Machine-learning estimates, not calculations

Q: What does ML-predicted DFT-r2SCAN give for interstitial Co diffusion in AlAs (neutral)?
A: The migration barrier is 0.45 eV.